In₀.₃₁₂₅Al₀.₃₁₂₅Ga₀.₃₇₅As₀.₄₃₇₅Sb₀.₅₆₂₅/HgCdSe (6.25% Hg) heterojunction, strained to CdSe (001) by ML-HSE06 + spin-orbit coupling (remark: this method failed a lab check) => E_v(In₀.₃₁₂₅Al₀.₃₁₂₅Ga₀.₃₇₅As₀.₄₃₇₅Sb₀.₅₆₂₅) - E_v(Hg₀.₀₆₂₅Cd₀.₉₃₇₅Se) 1.06 eV
InAsP (50% P)/MgS heterojunction, strained to GaAs (110) by ML-HSE06 + spin-orbit coupling (remark: this method failed a lab check) => E_v(InAs₀.₅P₀.₅) - E_v(MgS) 2.54 eV
In₀.₁₈₇₅Al₀.₁₈₇₅Ga₀.₆₂₅As₀.₅Sb₀.₅/Al₀.₁₂₅Ga₀.₈₇₅As₀.₄₃₇₅Sb₀.₅₆₂₅ heterojunction, strained to AlAs₀.₅Sb₀.₅ (001) by ML-HSE06 + spin-orbit coupling (remark: this method failed a lab check) => E_v(In₀.₁₈₇₅Al₀.₁₈₇₅Ga₀.₆₂₅As₀.₅Sb₀.₅) - E_v(Al₀.₁₂₅Ga₀.₈₇₅As₀.₄₃₇₅Sb₀.₅₆₂₅) -0.04 eV
Si0.6875Ge0.21875Sn0.09375/Si0.25Pt0.75 on GaAs(001) by ML-HSE06 + spin-orbit coupling (remark: this method failed a lab check) => E_v(Si₀.₆₈₇₅Ge₀.₂₁₈₇₅Sn₀.₀₉₃₇₅) - E_v(Si₀.₂₅Pt₀.₇₅) 0.36 eV
Al₀.₃₇₅Ga₀.₆₂₅P₀.₄₃₇₅Sb₀.₅₆₂₅/SiGe (50% Ge) heterojunction, strained to InP (001) by ML-HSE06 + spin-orbit coupling (remark: this method failed a lab check) => E_v(Al₀.₃₇₅Ga₀.₆₂₅P₀.₄₃₇₅Sb₀.₅₆₂₅) - E_v(Si₀.₅Ge₀.₅) -0.21 eV
In0.1875Ga0.8125Sb/Hg0.25Zn0.25Mg0.5Se on GaAs0.3125Sb0.6875(001) by ML-HSE06 + spin-orbit coupling (remark: this method failed a lab check) => E_v(In₀.₁₈₇₅Ga₀.₈₁₂₅Sb) - E_v(Hg₀.₂₅Zn₀.₂₅Mg₀.₅Se) 1.80 eV
In0.5625Ga0.4375As/Al0.8125Ga0.1875As0.4375Sb0.5625 on In0.25Ga0.75As(001) by ML-HSE06 + spin-orbit coupling (remark: this method failed a lab check) => E_v(In₀.₅₆₂₅Ga₀.₄₃₇₅As) - E_v(Al₀.₈₁₂₅Ga₀.₁₈₇₅As₀.₄₃₇₅Sb₀.₅₆₂₅) -0.15 eV
InAlAs (87.5% In)/GaAsSb (43.75% Sb) heterojunction, strained to GaSb (001) by ML-HSE06 + spin-orbit coupling (remark: this method failed a lab check) => E_v(In₀.₈₇₅Al₀.₁₂₅As) - E_v(GaAs₀.₅₆₂₅Sb₀.₄₃₇₅) -0.48 eV
Al₀.₂₅Ga₀.₇₅As₀.₁₈₇₅P₀.₈₁₂₅/In₀.₃₁₂₅Al₀.₆₈₇₅As₀.₀₆₂₅P₀.₉₃₇₅ heterojunction, strained to GaP (001) by ML-HSE06 + spin-orbit coupling (remark: this method failed a lab check) => E_v(Al₀.₂₅Ga₀.₇₅As₀.₁₈₇₅P₀.₈₁₂₅) - E_v(In₀.₃₁₂₅Al₀.₆₈₇₅As₀.₀₆₂₅P₀.₉₃₇₅) 0.19 eV
GaAs/In₀.₁₈₇₅Al₀.₃₁₂₅Ga₀.₅As heterojunction, strained to InP (001) by ML-HSE06 + spin-orbit coupling (remark: this method failed a lab check) => E_v(GaAs) - E_v(In₀.₁₈₇₅Al₀.₃₁₂₅Ga₀.₅As) 0.24 eV
GaAs0.5625P0.4375/GaAs0.875P0.125 on Ge(001) by ML-HSE06 + spin-orbit coupling (remark: this method failed a lab check) => E_v(GaAs₀.₅₆₂₅P₀.₄₃₇₅) - E_v(GaAs₀.₈₇₅P₀.₁₂₅) -0.09 eV
GaAsSb (93.75% Sb)/ZnCdSe (37.5% Zn) heterojunction, strained to InP (110) by ML-HSE06 + spin-orbit coupling (remark: this method failed a lab check) => E_v(GaAs₀.₀₆₂₅Sb₀.₉₃₇₅) - E_v(Zn₀.₃₇₅Cd₀.₆₂₅Se) 1.69 eV
Hg₀.₆₈₇₅Cd₀.₀₆₂₅Mg₀.₂₅S₀.₈₇₅Se₀.₁₂₅/InGaP (87.5% In) heterojunction, strained to GaP₀.₉₃₇₅Sb₀.₀₆₂₅ (110) by ML-HSE06 + spin-orbit coupling (remark: this method failed a lab check) => E_v(Hg₀.₆₈₇₅Cd₀.₀₆₂₅Mg₀.₂₅S₀.₈₇₅Se₀.₁₂₅) - E_v(In₀.₈₇₅Ga₀.₁₂₅P) -0.51 eV
InP/Zn₀.₂₅Cd₀.₄₃₇₅Mg₀.₃₁₂₅Se heterojunction, strained to Zn₀.₂₅Cd₀.₇₅Se (001) by ML-HSE06 + spin-orbit coupling (remark: this method failed a lab check) => E_v(InP) - E_v(Zn₀.₂₅Cd₀.₄₃₇₅Mg₀.₃₁₂₅Se) 0.67 eV
Hg₀.₃₁₂₅Mg₀.₆₈₇₅Se₀.₁₈₇₅Te₀.₈₁₂₅/CdMgTe (50% Cd) heterojunction, strained to CdTe (110) by ML-HSE06 + spin-orbit coupling (remark: this method failed a lab check) => E_v(Hg₀.₃₁₂₅Mg₀.₆₈₇₅Se₀.₁₈₇₅Te₀.₈₁₂₅) - E_v(Cd₀.₅Mg₀.₅Te) 0.03 eV
Al₀.₅Ga₀.₅As₀.₆₂₅Sb₀.₃₇₅/InGaP (93.75% In) heterojunction, strained to GaP (001) by ML-HSE06 + spin-orbit coupling (remark: this method failed a lab check) => E_v(Al₀.₅Ga₀.₅As₀.₆₂₅Sb₀.₃₇₅) - E_v(In₀.₉₃₇₅Ga₀.₀₆₂₅P) 0.71 eV
InAs/GaAsP (18.75% P) heterojunction, strained to GaSb (110) by ML-HSE06 + spin-orbit coupling (remark: this method failed a lab check) => E_v(InAs) - E_v(GaAs₀.₈₁₂₅P₀.₁₈₇₅) -0.25 eV
GaAs0.0625Sb0.9375/In0.375Al0.625P on InP(001) by ML-HSE06 + spin-orbit coupling (remark: this method failed a lab check) => E_v(GaAs₀.₀₆₂₅Sb₀.₉₃₇₅) - E_v(In₀.₃₇₅Al₀.₆₂₅P) 1.35 eV
GaAsSb (37.5% Sb)/InGaAs (43.75% In) heterojunction, strained to GaP (001) by ML-HSE06 + spin-orbit coupling (remark: this method failed a lab check) => E_v(GaAs₀.₆₂₅Sb₀.₃₇₅) - E_v(In₀.₄₃₇₅Ga₀.₅₆₂₅As) 0.42 eV
Al0.9375Ga0.0625As0.875P0.125/In0.125Ga0.875As0.8125P0.1875 on GaAs(110) by ML-HSE06 + spin-orbit coupling (remark: this method failed a lab check) => E_v(Al₀.₉₃₇₅Ga₀.₀₆₂₅As₀.₈₇₅P₀.₁₂₅) - E_v(In₀.₁₂₅Ga₀.₈₇₅As₀.₈₁₂₅P₀.₁₈₇₅) -0.55 eV
In₀.₂₅Ga₀.₇₅As₀.₁₈₇₅P₀.₈₁₂₅/AlAsP (75% P) heterojunction, strained to Al₀.₄₃₇₅Ga₀.₅₆₂₅P (001) by ML-HSE06 + spin-orbit coupling (remark: this method failed a lab check) => E_v(In₀.₂₅Ga₀.₇₅As₀.₁₈₇₅P₀.₈₁₂₅) - E_v(AlAs₀.₂₅P₀.₇₅) 0.65 eV
In₀.₁₂₅Al₀.₁₈₇₅Ga₀.₆₈₇₅As/Hg₀.₀₆₂₅Mg₀.₉₃₇₅S₀.₉₃₇₅Te₀.₀₆₂₅ heterojunction, strained to In₀.₈₇₅Al₀.₁₂₅P (001) by ML-HSE06 + spin-orbit coupling (remark: this method failed a lab check) => E_v(In₀.₁₂₅Al₀.₁₈₇₅Ga₀.₆₈₇₅As) - E_v(Hg₀.₀₆₂₅Mg₀.₉₃₇₅S₀.₉₃₇₅Te₀.₀₆₂₅) 1.60 eV
GaAsSb (68.75% Sb)/HgCdSe (50% Hg) heterojunction, strained to InP (001) by ML-HSE06 + spin-orbit coupling (remark: this method failed a lab check) => E_v(GaAs₀.₃₁₂₅Sb₀.₆₈₇₅) - E_v(Hg₀.₅Cd₀.₅Se) 0.84 eV
InAlP (62.5% In)/In₀.₈₁₂₅Ga₀.₁₈₇₅As₀.₇₅P₀.₂₅ heterojunction, strained to Ge (001) by ML-HSE06 + spin-orbit coupling (remark: this method failed a lab check) => E_v(In₀.₆₂₅Al₀.₃₇₅P) - E_v(In₀.₈₁₂₅Ga₀.₁₈₇₅As₀.₇₅P₀.₂₅) -0.74 eV